Rough figures, taken from calculations and perturbed at random.

In the case of a complex of an As atom occupying a Si lattice site and a Si-site vacancy in zinc-blende SiGe (ordered alloy phase) (remark: As_Si–v_Si(+1) can rearrange into a lower defect), the E_bind ((As_Si-V_Si) (q = +1) from As_Si (q = +1) + V_Si (q = 0), energy cost of separating the pair) from approximate r2SCAN is 0.46 eV.
The value we adopt for the approximate HSE06 migration barrier in the (0 0 1) plane of Be_i migration in ordered zinc-blende InGaAs2 (+2 charge state) is 1.0 eV.
Q: What is the approximate HSE06 + spin-orbit coupling ΔΦ_Bn for S for Si in plane 2 (site 2, with 2 Ti and 3 Si as neighbours) at a contact of amorphous Ti0.50Si0.50 on Si, sample 14? A: 0.5 eV.
What does approximate HSE06 + spin-orbit coupling give for the segregation energy with respect to a bulk site of the gallium dopant replacing silicon at site 3 of atomic plane 5 (coordinated by 4 Si) at the interface between silicon and amorphous Ti0.50Si0.50, wide sample 3? about -0.85 eV.
Evaluating the E_bind (neutral pair from neutral constituents, energy cost of separating the pair) for a complex of a N atom occupying a Te lattice site and a P atom occupying a Te lattice site in cubic zinc telluride with approximate HSE06 gives 0.6 eV.
The approximate r2SCAN (0/+) donor level above the valence band for a complex of a S atom occupying a N lattice site and a Sc atom occupying an Al lattice site in wurtzite aluminium nitride is about 4.5 eV.
For C replacing As or P at the interface of In0.5Al0.5As grown on InP(001) (1.43 × 10¹⁴ atoms per square centimeter), the ΔE_seg (InP bulk → interface) at the approximate HSE06 level of theory is about -0.27 eV.
Going by approximate PBE0, the (2−/0) transition level above the valence band for C on O's site next to Y on Hf's site in monoclinic HfO2 (P21/c) should be 3.83 eV.
Within the approximate r²SCAN+rVV10 approximation, the work of separation for lead(111) on a Sr-terminated SrVO3(001) substrate takes the value about 0.56 J/m².
With the approximate r2SCAN functional, the highest transition-state energy among solute hops for V_Si-mediated B_Si diffusion in orthorhombic nickel monosilicide works out to about 0.58 eV.
Based on approximate r2SCAN, the free energy of solute segregation to grain boundaries for tungsten containing dissolved barium at 450 kelvin is estimated at -3.1 eV.
In the approximate HSE06 description of a complex of a C atom occupying an O lattice site and a Mg atom occupying a Hf lattice site in monoclinic hafnium dioxide (P21/c, no. 14), the E_bind (neutral pair from neutral constituents, energy cost of separating the pair) is 6.1 eV.
